ML-r2SCAN+rVV10 predicts that Cd₆PoTe₄AsBr₅ (P1̄) has a hole mass of 0.90 m_e.
ML-r2SCAN, quasi-harmonic to first order gives CaInAl₄ (F4̄3m) a mean linear thermal expansion at 300 K by r2SCAN of 19.3 10⁻⁶/K.
ML-r²SCAN predicts that the (42-1) surface of Lu2UO6 (C2/c) has a surface energy of 0.94 J/m2.
ML-r²SCAN predicts that Ba₂Sr₂CaTi₅O₁₅ (Pm) has a shear modulus of 70 GPa.
ML-r²SCAN predicts that the (010) surface of Ca4Ga3Ge (Pmm2) has a surface energy of 0.63 J/m2.
ML-PBEsol gives SrCaCdP₂ (Cm) an estimated band gap of 1.03 eV.
ML-r2SCAN+rVV10 with HSE06 band edges predicts that interstitial Ag in AgYSe2 (I-42d) (remark: further charges may be stable) has a transition level above valence band (+1/0) of 2.21 eV.
ML-r²SCAN predicts that the (211) surface of MgHgCd2S4 (I-42m) has a surface energy of 0.56 J/m2.
ML-HSE06 gives C14H8N4S6 (P-1) an estimated band gap of 2.04 eV.
ML-r²SCAN predicts that glassy silver-titanium-aluminum-yttrium (42 at.% Ag, 20 at.% Ti, 19 at.% Al and 19 at.% Y) (remark: a learned potential made the glass) has a density of 6.54 g/cm³.
ML-GW (G0W0 from r2SCAN) predicts that CdAlTeI₃ (C222₁) has an estimated band gap of 3.92 eV.
ML-r2SCAN, quasi-harmonic to first order predicts that TaN (Fm3̄m) has a mean linear thermal expansion at 300 K by r2SCAN of 7.9 10⁻⁶/K.
ML-r²SCAN predicts that TlTa₆Se₈ (P3̄) has a phonon-limited resistivity at 300 K of 227 μΩ cm.
ML-r²SCAN predicts that the (110) LiCaLaN₂ surface (C2/m) has a surface energy of 0.76 J/m2.
an ML model of a dielectric-dependent hybrid with spin–orbit coupling gives the SrHfO₃/LaScO₃ heterojunction, pseudomorphic on NdScO₃(001) (remark: this method failed a lab check) a hole barrier from the first layer into the second of -0.54 eV.
ML-r2SCAN+rVV10 predicts that Mg₅Ni₄Ag₆Au₁₀ (P6/mmm) has an estimated band gap of 0.00 eV.